According to ML-DFT-r2SCAN, hexagonal Hf₂MgAl₃ (101̄1) (P6₃/mmc) has a surface energy of 1.71 J/m2.
At the ML-DFT-r2SCAN level, trigonal Li₃Ni₄Sn₂ (011̄2) (P3̄m1) shows a surface energy of 1.09 J/m2.
According to ML-DFT-PBEsol, orthorhombic Pt₃Bi₂Ge (130) (Cmcm) has a surface energy of 0.80 J/m2.
At the ML-r²SCAN+rVV10 level, the (01-14) surface of Na5Ca2N (P-3m1) shows a surface energy of 0.35 J/m2.
At the ML-DFT-r2SCAN level, the (110) surface of LiZn2InSe4 (I-42m) shows a surface energy of 0.45 J/m2.
At the ML-DFT-r2SCAN level, the (101) surface of Sb2HfO5 (Pnnm) shows a surface energy of 0.42 J/m2.
According to ML-DFT-r2SCAN, rhombohedral diyttrium carbide (101̄1) (R3̄m) has a surface energy of 1.18 J/m2.
According to ML-DFT-r2SCAN, rhombohedral ZrSn₂Se₆ (101̄7) (R3̄m) has a surface energy of 0.22 J/m2.